## GaAs/Si0.9375Ge0.0625, strained to Si0.5Ge0.5 (001)
ML-HSE06 with spin–orbit coupling results
remark: this method failed a lab check
hole barrier from the first layer into the second: 0.25 eV

## Ge0.875Sn0.125/Si0.34375Ge0.65625 on Si0.75Ge0.25(001)
ML-HSE06 with spin–orbit coupling results
remark: this method failed a lab check
hole barrier from the first layer into the second: 0.63 eV